AuMgNb2Zn4 in No. 164
functional: ML-r2SCAN meta-GGA
dielectric loss factor ε″ at 633 nm wavelength: 20.9

H8O4Se2Sm8 in No. 2
functional: ML-r²SCAN with spin–orbit coupling
spin splitting ΔE_VB: 0.00 meV